Surrogate-model predictions

Q: What does ML-predicted r2SCAN+rVV10 give for MgTe(10-10) (P63mc)/Th2N2Te(101) (I4/mmm)?
A: The ideal work of separation (W_sep) is 0.72 J m⁻².

Task: estimate the ML-predicted r2SCAN+rVV10 result for AgI(110) (F-43m)/Sc2Si2O7(010) (C2/m).
Answer: ideal work of separation (W_sep) 0.62 J m⁻²

Task: estimate the ML-predicted r2SCAN+rVV10 result for I41/amd Mo2N(100) on Fm-3m VN(100).
Answer: ideal work of separation (W_sep) 3.91 J m⁻²

Task: estimate the ML-predicted r2SCAN+rVV10 result for CuAu(101) on LiNbO3(11−20) (lithium niobate structure) (remark: this method failed a lab check: a work of adhesion's change between two substrates).
Answer: separation work 1.05 J m⁻²

Q: What does ML-predicted r2SCAN+rVV10 give for Na2Te(110) (Fm-3m)/SiC(110) (F-43m)?
A: The ideal work of separation (W_sep) is 0.82 J m⁻².

Q: What does ML-predicted r2SCAN+rVV10 give for Fm-3m KCl(110) on F-43m AgI(110)?
A: The ideal work of separation (W_sep) is 0.43 J m⁻².

Q: What does ML-predicted r2SCAN+rVV10 give for Rh2P(100) (Fm-3m)/ZrPtGe(001) (Pnma)?
A: The ideal work of separation (W_sep) is 4.34 J m⁻².

Q: What does ML-predicted r2SCAN+rVV10 give for TiAl3(001) (I4/mmm)/PrPt2(100) (Fd-3m)?
A: The ideal work of separation (W_sep) is 3.85 J m⁻².

Task: estimate the ML-predicted r2SCAN+rVV10 result for Ru5Si3(100) (Pbam)/YP(100) (Fm-3m).
Answer: ideal work of separation (W_sep) 2.51 J m⁻²

Q: What does ML-predicted r2SCAN+rVV10 give for Cu3Al(100) (Pmmn)/SiO2(101) (I-42d) (remark: this method failed a lab check: work of separation)?
A: The ideal work of separation (W_sep) is 1.81 J m⁻².

Q: What does ML-predicted r2SCAN+rVV10 give for Nb3Au(100) (Pm-3n)/YAg(110) (Pm-3m)?
A: The ideal work of separation (W_sep) is 3.13 J m⁻².

Task: estimate the ML-predicted r2SCAN+rVV10 result for Tm(0001) (P63/mmc)/BaMg2As2(0001) (P-3m1) (remark: this method failed a lab check: work of separation).
Answer: ideal work of separation (W_sep) 1.62 J m⁻²

Q: What does ML-predicted r2SCAN+rVV10 give for Pt3Si(11-1) (C2/m)/TaO2(100) (P42/mnm)?
A: The ideal work of separation (W_sep) is 2.13 J m⁻².

Q: What does ML-predicted r2SCAN+rVV10 give for ThRh3(111) (Pm-3m)/SrZnO2(001) (Pnma) (remark: this method failed a lab check: work of separation)?
A: The ideal work of separation (W_sep) is 1.88 J m⁻².

Q: What does ML-predicted r2SCAN+rVV10 give for Ti3AlN(110) (Pm-3m)/K(100) (Im-3m)?
A: The ideal work of separation (W_sep) is 0.79 J m⁻².

Task: estimate the ML-predicted r2SCAN+rVV10 result for PdSb2(100) (Pa-3)/Fe(100) (Im-3m).
Answer: ideal work of separation (W_sep) 2.43 J m⁻²

Task: estimate the ML-predicted r2SCAN+rVV10 result for YP(100) (Fm-3m)/CuAu(101) (P4/mmm).
Answer: ideal work of separation (W_sep) 1.6 J m⁻²

Task: estimate the ML-predicted r2SCAN+rVV10 result for C2/c Ta6S(100) on Pm-3m LaZn(110).
Answer: ideal work of separation (W_sep) 2.63 J m⁻²

Task: estimate the ML-predicted r2SCAN+rVV10 result for P63/mmc Zr(0001) on P63/mmc Re(10-10).
Answer: ideal work of separation (W_sep) 5.14 J m⁻²

Task: estimate the ML-predicted r2SCAN+rVV10 result for PdHg(110) (P4/mmm)/Be(0001) (P63/mmc).
Answer: ideal work of separation (W_sep) 2.51 J m⁻²

Task: estimate the ML-predicted r2SCAN+rVV10 result for TaNi2(001) (I4/mmm)/PbClF(001) (P4/nmm) (remark: this method failed a lab check: work of separation).
Answer: ideal work of separation (W_sep) 0.75 J m⁻²

Q: What does ML-predicted r2SCAN+rVV10 give for P21/m TaSe3(10-1) on Im-3m Na(110)?
A: The ideal work of separation (W_sep) is 1.14 J m⁻².

Q: What does ML-predicted r2SCAN+rVV10 give for Ir3Ge7(100) (Im-3m)/TbAs(100) (Fm-3m)?
A: The ideal work of separation (W_sep) is 1.33 J m⁻².

Q: What does ML-predicted r2SCAN+rVV10 give for CuAl(001) (C2/m)/Pb2ZrTiO6(110) (I4mm) [perovskite (100)] (remark: this method failed a lab check: work of separation)?
A: The ideal work of separation (W_sep) is 2.03 J m⁻².

Q: What does ML-predicted r2SCAN+rVV10 give for MoC(10-10) (P-6m2)/Zr5Ge3(10-10) (P63/mcm)?
A: The ideal work of separation (W_sep) is 5.35 J m⁻².

Q: What does ML-predicted r2SCAN+rVV10 give for La2O3(01-11) (P-3m1)/CuCl(100) (F-43m)?
A: The ideal work of separation (W_sep) is 0.84 J m⁻².

Q: What does ML-predicted r2SCAN+rVV10 give for P63/mmc Pt2B(10-10) on P63/mmc MoSe2(0001) (remark: this method failed a lab check: work of separation)?
A: The ideal work of separation (W_sep) is 0.85 J m⁻².

Q: What does ML-predicted r2SCAN+rVV10 give for Er2O2Se(01-11) (P-3m1)/CaCN2(01-12) (R-3m)?
A: The ideal work of separation (W_sep) is 0.74 J m⁻².

Task: estimate the ML-predicted r2SCAN+rVV10 result for R-3m RbNdS2(10-14) on C2/m BaBiO3(111).
Answer: ideal work of separation (W_sep) 1.05 J m⁻²

Task: estimate the ML-predicted r2SCAN+rVV10 result for Na2Se(110) (Fm-3m)/Tl2PtCl6(110) (Fm-3m).
Answer: ideal work of separation (W_sep) 0.41 J m⁻²

Task: estimate the ML-predicted r2SCAN+rVV10 result for LiGa(110) (Fd-3m)/LaMg2(110) (Fd-3m).
Answer: ideal work of separation (W_sep) 1.64 J m⁻²

Task: estimate the ML-predicted r2SCAN+rVV10 result for Pm-3m MgPd(110) on Pnma GaO2H(100) (remark: this method failed a lab check: work of separation).
Answer: ideal work of separation (W_sep) 0.71 J m⁻²